# Properties predicted by machine learning for materials that may not exist (not first-principles results)

Zn12Ir7 (space group Pbam)
functional: ML-r²SCAN
shear modulus: 67 GPa

RhNi3TeS3 (space group R3m)
functional: ML-r²SCAN
enthalpy of formation: -0.4 eV per atom

RbScSe4 (space group P4/nbm), at 300 K
functional: ML-r²SCAN+rVV10
isotopically pure lattice thermal conductivity: 1.7 W/mK

TiMgCu2S4 (space group Pmc21), point defect Mg_Ti, under the most favorable growth conditions for the defect
functional: ML-r²SCAN with HSE06 band edges
remark: further charges may be stable
formation energy for EF in the middle of the band gap: 1.3 eV

Ru(0001) coating on BaSO4(001)
functional: ML-r²SCAN+rVV10 with HSE06 band edges
electron barrier height: 4.0 eV

NbCu3Te2Se2 (space group I-4)
functional: ML-r²SCAN+rVV10
effective hole mass: 0.7 m0

Sc4Ti2Si3N3 (space group C2/c), (110) surface
functional: ML-r²SCAN
surface energy: 1.7 J/m^2

MoSn3Ba4O12 (space group I4/mmm)
functional: ML-HSE06
high-frequency relative permittivity: 4.4

AlAsSb (Sb fraction 0.0625)/Al0.5Ga0.5As0.0625P0.9375 heterojunction on a (001) AlAs0.4375P0.5625 substrate
functional: ML-HSE06 + spin-orbit coupling
remark: this method failed a lab check
conduction band offset of Al0.5Ga0.5As0.0625P0.9375 with respect to AlAs0.9375Sb0.0625: 0.0 eV

Ag2Cd3ZnGeTe7 (space group P-1), calculated at 300 K
functional: ML-r²SCAN
isotopically pure lattice thermal conductivity: 1.0 W/mK

Sr in Ti at 900 K
functional: ML-r²SCAN
free energy change per solute atom on segregation from the bulk to grain boundaries: -0.5 eV

PtPdSe2 (space group P42/m)
functional: ML-r²SCAN
bulk modulus B0: 117 GPa

Zr-Ti-Ta-O glass (cation ratio Zr:Ti:Ta = 62:20:18)
functional: ML-r²SCAN
remark: a learned potential made the glass
static dielectric constant: 24

Ni2Al (space group C2/m)
functional: ML-r²SCAN
bulk modulus B0: 191 GPa

a-Si2La2O7/InGaP2 insulator-semiconductor interface
functional: ML-r²SCAN with hybrid band edges
remark: a learned potential made the glass; this method failed a lab check
conduction-edge offset (Si2La2O7 relative to InGaP2): 2.7 eV

Sr3As3P3N8O6 (space group P-1), point defect F_O
functional: ML-r²SCAN with HSE06 band edges
remark: further charges may be stable
(+1/0) defect level above the top of the valence band: 2.5 eV